ML estimates for materials that may not exist (not calculations)

SrAg2TeSe (space group P3m1), Te migration by the interstitial mechanism, charge: 2, path: the easiest by ML-r²SCAN on a learned potential's paths -> migration barrier 0.23 eV
W3TeO8 (space group P2/c) by ML-HSE06 -> formation energy -1.84 eV per atom
monoclinic Fe3Co9Si16Ni4 (space group #8) by ML-r2SCAN -> formation energy -0.39 eV per atom
Zr2N (space group P42/mnm) by ML-PBEsol -> G 96 GPa